Surrogate-model predictions (not calculations):

Compound & Symmetry & Theory & Remark & Result \\
\hline
monoclinic Be$_{2}$AgRbF$_{6}$ & C2/c & ML-r²SCAN & - & E$_{f}$ -2.96 eV atom⁻¹ \\
interface of InP with MgSe$_{1-x}$Te$_{x}$ (x = 0.125), strained to GaSb (001) & - & ML-HSE06 + spin-orbit coupling & this method failed a lab check & conduction band offset ΔE$_{c}$ (positive if lower in InP) 0.94 eV \\